1. Ga₂Ge₅F₃ in R-3m, neutral fluorine-site vacancy, in the fluorine-rich limit: ML-r2SCAN defect formation energy 4.30 eV
2. Rb₃Tl₃RhSeBr₁₀ in P3₂: ML-r²SCAN+rVV10 shear modulus 6.0 GPa